Estimated by a model fitted to DFT

According to ML-estimated r²SCAN+rVV10, P-3m1 Pr2O3(0001) covered by Fm-3m HoS(100) (remark: this method failed a lab check: work of separation) has a work of separation of 1.14 J/m2.

At the ML-estimated r²SCAN+rVV10 level, P-6m2 ZrTe(10-11) covered by R-3m PtCoO2(0001) shows a work of separation of 4.79 J/m2.

According to ML-estimated r²SCAN+rVV10, Fd-3m Si(100) covered by Pnma Ru2Si(100) (remark: this method failed a lab check: work of separation) has a work of separation of 5.45 J/m2.

According to ML-estimated r²SCAN+rVV10, P42/mnm TiO2(100) covered by C2/m TaSb2(20-1) (remark: this method failed a lab check: work of separation) has a work of separation of 0.38 J/m2.

At the ML-estimated r²SCAN+rVV10 level, F-43m BP(110) covered by P6/mmm TiB2(10-12) (remark: this method failed a lab check: work of separation) shows a work of separation of 2.66 J/m2.

According to ML-estimated r²SCAN+rVV10, I-42d CdGeAs2(101) on I4/mmm Ba2ZnN2(110) has a work of separation of 0.81 J/m2.

According to ML-estimated r²SCAN+rVV10, C2/m As2Te3(100) covered by Fm-3m PrH2(111) (remark: this method failed a lab check: work of separation) has a work of separation of 1.02 J/m2.

At the ML-estimated r²SCAN+rVV10 level, Pm-3m RuAl(111) covered by Cmcm TiSi2(010) shows a work of separation of 5.7 J/m2.

According to ML-estimated r²SCAN+rVV10, ZnO(10−10) (wurtzite type) with a Mg(0001) overlayer (remark: this method failed a lab check: a work of adhesion's change between two substrates) has a work of separation of 1.35 J/m2.

According to ML-estimated r²SCAN+rVV10, I4/mcm W2B(101) covered by Fm-3m Pd(100) has a work of separation of 5.15 J/m2.

According to ML-estimated r²SCAN+rVV10, Pm-3m LiTl(100) on R32 Ni3Se2(10-11) has a work of separation of 1.44 J/m2.

At the ML-estimated r²SCAN+rVV10 level, R-3m NaRhO2(10-14) covered by P63/mmc SrCuAs(10-10) shows a work of separation of 0.79 J/m2.